- Li<sub>2</sub>Ni<sub>19</sub>Ge<sub>6</sub>O<sub>32</sub> in C2/m, No. 12: ML-r2SCAN meta-GGA bulk modulus B<sub>0</sub> 192 GPa
- junction between AlP and HgZnSe (Hg fraction 0.625), coherently strained to (001)-oriented Hg<sub>0.375</sub>Mg<sub>0.625</sub>S: ML-HSE06 with spin–orbit coupling (remark: this method failed a lab check) conduction band lineup (Hg<sub>0.625</sub>Zn<sub>0.375</sub>Se measured from AlP) -0.90 eV
- LaPd<sub>3</sub> on a CdS(000-1) substrate: ML-r2SCAN with HSE06 band edges (remark: this method failed a lab check) φ<sub>Bn</sub> 0.04 eV
- delafossite PtCoO<sub>2</sub>(01-12) on rhombohedral NaScO<sub>2</sub>(10-14): ML-r2SCAN+rVV10 with HSE06 band edges (remark: this method failed a lab check) φ<sub>Bn</sub> 3.23 eV
- CaZr(AsO<sub>4</sub>)<sub>2</sub> in I-4m2, No. 119, 300 K: ML-r2SCAN meta-GGA lattice thermal conductivity without isotope scattering 8.6 W m⁻¹ K⁻¹
- ordered Ba<sub>0.5</sub>Sr<sub>1.5</sub>Ru<sub>3</sub>AuO<sub>4</sub> in P2/m, No. 10: ML-HSE06 hybrid DFT estimated band gap 0.00 eV
- Ti<sub>5</sub>RuSb<sub>3</sub> in P6<sub>3</sub>/mcm, No. 193, neutral Ru vacancy, under ruthenium-rich conditions: ML-r2SCAN+rVV10 E<sub>f</sub> 0.76 eV
- Fm-3m ThO2(110) on R-3m Bi2Se3(0001): ML-r2SCAN+rVV10 (remark: this method failed a lab check) W<sub>sep</sub> 0.39 J/m^2
- V<sub>2</sub>C in Pbcn, No. 60: ML-r2SCAN+rVV10 bulk modulus B<sub>0</sub> 263 GPa
- AgInSe<sub>2</sub> in I-42d, No. 122, Ag diffusing interstitially, ion charge: 1, path: the easiest: ML-r2SCAN+rVV10 on a learned potential's paths migration energy barrier 0.04 eV
- BePd on a 6H-SiC(000-1) substrate: ML-r2SCAN meta-GGA interface energy per unit area 1.60 J/m^2
- Li<sub>2</sub>TiCl<sub>6</sub> in R-3, No. 148: ML-r2SCAN+rVV10 hole effective mass 2.01 m_e
- AsTe in Fm-3m, No. 225, neutral Te vacancy, under tellurium-rich conditions: ML-r2SCAN+rVV10 E<sub>f</sub> 0.20 eV
- Bi3Rh on amorphous Al2O3: ML-r2SCAN meta-GGA (remark: a learned potential made the glass) work of separation W<sub>sep</sub> without relaxation 0.15 J/m^2
- Zr<sub>3</sub>N<sub>4</sub> in P6<sub>3</sub>/m, No. 176, 300 K: ML-r2SCAN meta-GGA lattice thermal conductivity without isotope scattering 8.9 W m⁻¹ K⁻¹
- film of cubic YSe(100) on triclinic CaGe<sub>2</sub>O<sub>5</sub>(010): ML-r2SCAN+rVV10 (remark: this method failed a lab check) W<sub>sep</sub> 1.83 J/m^2
- ScAs<sub>3</sub>Se<sub>6</sub> in P-1, No. 2, (10-2) surface plane: ML-r2SCAN+rVV10 valence band maximum below the vacuum level 5.50 eV
- BaSe2O5 in Pbcn, Cu on Ba's site: ML-HSE06 hybrid DFT (remark: further charges may be stable) acceptor ionization energy (0/-) 2.21 eV
- Y<sub>4</sub>AlSe<sub>2</sub> in I4/mmm, No. 139, (211) surface plane: ML-r2SCAN+rVV10 surface energy γ 1.00 J/m^2
- B<sub>2</sub>AsP in Cmmm, No. 65, (311) surface plane, from the bulk band edges: ML-r2SCAN+rVV10 valence band maximum below the vacuum level 5.07 eV
- Ca<sub>4</sub>As<sub>2</sub>Se in Fd-3m, No. 227: ML-r2SCAN+rVV10 average electron effective mass 0.45 m_e
- a-Hf–Sc–O (29.6 at.% Hf, 4.4 at.% Sc and 65.9 at.% O): ML-r2SCAN+rVV10 (remark: a learned potential made the glass) Young modulus 150 GPa
- Na2CuN in Cmcm, (100) surface: ML-r2SCAN meta-GGA valence band maximum below the vacuum level 2.02 eV
- SnTeSe<sub>4</sub> in P2/m, No. 10: ML-r2SCAN+rVV10 bulk modulus B<sub>0</sub> 30.5 GPa